Surrogate-model predictions

formula & symmetry & case & functional & result \\
\hline
zirconium oxide & P2$_1$/c & interstitial vanadium diffusion, monoclinic, q=0 & ML-estimated DFT-HSE06 & migration barrier 2.48 eV \\
wurtzite GaN & - & nearest-neighbor pair of an extra, interstitial gallium atom and substitutional tungsten on the gallium sublattice & surrogate HSE06 & binding energy (attraction positive) for W_Ga(+2) + Ga_i(+3) → W_Ga–Ga_i(+5) -2.12 eV \\
baddeleyite-type HfO2 & - & W_Hf-Li_i complex & ML-HSE06 & energy lowering upon pairing, W_Hf(-3) + Li_i(0) → W_Hf–Li_i(-3) 1.21 eV \\
rutile SnO2 & P42/mnm & S occupying one O site with the Mn_i defect as its nearest neighbour & estimated HSE06 & binding energy for all-neutral constituents 0.22 eV \\